Crystal, Symmetry, Functional, Remark, Result
OsB2 in contact with SiGe(110), -, ML-r2SCAN with HSE06 band edges, this method failed a lab check, barrier height ΦBn 0.72 eV
LaSb3O9, C222_1, ML-DFT-HSE06, -, predicted energy band gap 3.39 eV
Na3PuCo2H2O8, Fdd2, ML-r2SCAN+U, -, CBM effective mass 17.5 mₑ
Al0.9Lu0.1O1.5/ML MoSe2, -, ML-r2SCAN with hybrid band edges, a learned potential made the glass; this method failed a lab check, electron tunneling barrier 1.84 eV